## Pd (001) on a BaO-terminated BaTiO3 (001) substrate
ML-r2SCAN+rVV10 results
remark: this method failed a lab check
reversible work per unit area to separate the interface into two free surfaces: 0.96 J m⁻²

## Ir(001) on Ta2C(01−11) (anti-CdI2 structure)
ML-r2SCAN+rVV10 results
remark: this method failed a lab check
reversible work per unit area to separate the interface into two free surfaces: 5.43 J m⁻²

## Au (001) on a Ta2O5 (111) substrate
ML-r2SCAN+rVV10 results
remark: this method failed a lab check
reversible work per unit area to separate the interface into two free surfaces: 0.62 J m⁻²

## Zr (0001) on a C-terminated W2C (110) substrate
ML-r2SCAN+rVV10 results
remark: this method failed a lab check
reversible work per unit area to separate the interface into two free surfaces: 4.52 J m⁻²